Machine-learning estimates for real and hypothetical materials (not first-principles results)

Calculations on Bi1 H1 O6 Te2 in Cc, monoclinic with ML-r2SCAN+rVV10 yield a zero-point energy of 84 meV per atom.
With ML-r2SCAN+U+rVV10, we obtain for F5 In2 Ru1 in P-1, triclinic a zero-point energy of 40.9 meV per atom.